Calculated results with some random noise added

monoclinic hafnia, complex formed by Hf-site Nb and the N interstitial | approximate DFT-HSE06 (remark: Nb_Hf–N_i(-2) can rearrange into a lower defect; Nb_Hf–N_i(-3) can rearrange into a lower defect; Nb_Hf–N_i can rearrange into a lower defect) | ε(-2/-3) − Ev: 4.55 eV
4H-SiC in P63mc, interstitial O next to interstitial O | approximate DFT-HSE06 | ε(0/-2) − Ev: 2.58 eV